{"compound": "Mg3ZnTe3O", "space_group": "P1", "method": "ML-r2SCAN+rVV10 and r2SCAN", "piezoelectric stress coefficient e33 maximized over crystal orientation [C m⁻²]": 0.36}
{"compound": "orthorhombic Zn2PtF8", "space_group": "I222, #23", "method": "ML-r2SCAN and HSE06", "piezoelectric stress coefficient e33 maximized over crystal orientation [C m⁻²]": 0.11}
{"compound": "tetragonal Ta2NbInPbO11", "space_group": "I4mm, #107", "method": "ML-r2SCAN", "piezoelectric stress coefficient e33 maximized over crystal orientation [C m⁻²]": 0.68}
{"compound": "PbGeO4", "space_group": "I41md", "method": "ML-r2SCAN", "piezoelectric stress coefficient e33 maximized over crystal orientation [C m⁻²]": 0.21}
{"compound": "CaAg2GeS4", "space_group": "I-42m", "method": "ML-r2SCAN", "piezoelectric stress coefficient e33 maximized over crystal orientation [C m⁻²]": 0.57}
{"compound": "trigonal MgBeSeS", "space_group": "P3m1, #156", "method": "ML-r2SCAN", "piezoelectric stress coefficient e33 maximized over crystal orientation [C m⁻²]": 0.36}
{"compound": "orthorhombic KBaNa3B3H15", "space_group": "Pna21, #33", "method": "ML-r2SCAN", "piezoelectric stress coefficient e33 maximized over crystal orientation [C m⁻²]": 0.15}
{"compound": "hexagonal BaSrMgSbP", "space_group": "P-6m2, #187", "method": "ML-r2SCAN+rVV10 and r2SCAN", "piezoelectric stress coefficient e33 maximized over crystal orientation [C m⁻²]": 0.35}
{"compound": "Li3TaSe4", "space_group": "P-43m", "method": "ML-r2SCAN+rVV10 and r2SCAN", "piezoelectric stress coefficient e33 maximized over crystal orientation [C m⁻²]": 0.07}
{"compound": "tetragonal RuOsBe2Ge2", "space_group": "P4mm, #99", "method": "ML-PBEsol+U", "piezoelectric stress coefficient e33 maximized over crystal orientation [C m⁻²]": 0.49}
{"compound": "SrTiCo2O6", "space_group": "C2", "method": "ML-r2SCAN", "piezoelectric stress coefficient e33 maximized over crystal orientation [C m⁻²]": 0.38}
{"compound": "monoclinic LaY3Sm4O12", "space_group": "Pm, #6", "method": "ML-r2SCAN", "piezoelectric stress coefficient e33 maximized over crystal orientation [C m⁻²]": 0.40}
{"compound": "monoclinic Ca2CrVO7", "space_group": "Cm, #8", "method": "ML-r2SCAN+U and HSE06", "piezoelectric stress coefficient e33 maximized over crystal orientation [C m⁻²]": 0.29}
{"compound": "rhombohedral BiYS3", "space_group": "R3c, #161", "method": "ML-r2SCAN", "piezoelectric stress coefficient e33 maximized over crystal orientation [C m⁻²]": 1.63}
{"compound": "TaCoSn", "space_group": "F-43m", "method": "ML-r2SCAN", "piezoelectric stress coefficient e33 maximized over crystal orientation [C m⁻²]": 1.45}
{"compound": "tetragonal Zn3CuAl8O16", "space_group": "P-4m2, #115", "method": "ML-r2SCAN+U and HSE06", "piezoelectric stress coefficient e33 maximized over crystal orientation [C m⁻²]": 0.05}
{"compound": "LaY2Ag3F12", "space_group": "P3", "method": "ML-r2SCAN and HSE06", "piezoelectric stress coefficient e33 maximized over crystal orientation [C m⁻²]": 0.44}
{"compound": "tetragonal Li4Hg4AsP3S16", "space_group": "I-4, #82", "method": "ML-r2SCAN+rVV10 and PBEsol+U", "piezoelectric stress coefficient e33 maximized over crystal orientation [C m⁻²]": 0.31}
{"compound": "tetragonal ordered Cd0.5Hg0.5Te", "space_group": "P-4m2, #115", "method": "ML-r2SCAN+rVV10 and r2SCAN", "piezoelectric stress coefficient e33 maximized over crystal orientation [C m⁻²]": 0.10}
{"compound": "rhombohedral GeHf(SeO4)3", "space_group": "R3c, #161", "method": "ML-r2SCAN+U and HSE06", "piezoelectric stress coefficient e33 maximized over crystal orientation [C m⁻²]": 0.27}
{"compound": "rhombohedral TlSnBr3", "space_group": "R3m, #160", "method": "ML-r2SCAN+rVV10 and r2SCAN", "piezoelectric stress coefficient e33 maximized over crystal orientation [C m⁻²]": 0.94}
{"compound": "orthorhombic Ba2Cu2O5", "space_group": "Pna21, #33", "method": "ML-r2SCAN", "piezoelectric stress coefficient e33 maximized over crystal orientation [C m⁻²]": 0.13}
{"compound": "LiGaAl4Se8", "space_group": "P-42m", "method": "ML-r2SCAN", "piezoelectric stress coefficient e33 maximized over crystal orientation [C m⁻²]": 0.12}
{"compound": "monoclinic Sr2OS", "space_group": "Cm, #8", "method": "ML-r2SCAN", "piezoelectric stress coefficient e33 maximized over crystal orientation [C m⁻²]": 0.62}